Surrogate-model predictions

* CaGa4O7(20-1) covered by WB2(0001): surrogate r²SCAN+rVV10 (remark: this method failed a lab check: work of separation) ideal work of separation (W_sep) 2 J/m2
* Cu2HgSiSe4(110) covered by NiSi(011): surrogate r²SCAN+rVV10 (remark: this method failed a lab check: work of separation) ideal work of separation (W_sep) 1.1 J/m2
* Pnnm CrB4(100) on P4/mmm MnPt(001): surrogate r²SCAN+rVV10 ideal work of separation (W_sep) 5.5 J/m2
* ZrW2(110) covered by Pd4Se(001): surrogate r²SCAN+rVV10 ideal work of separation (W_sep) 5.4 J/m2